Learned estimates of DFT results for possibly hypothetical materials.

According to ML-r2SCAN+rVV10, C14H10Cl2HgN4S2 (C2/c, no. 15) has a m_h of 6.3 mₑ.